## NaSb0.75Ta0.25O3/PbSnO3 heterostructure, (001) orientation, at the in-plane lattice constant of NaSbO3
an ML model of a dielectric-dependent hybrid + spin-orbit coupling results
remark: this method failed a lab check
hole barrier from the first layer into the second: -1.48 eV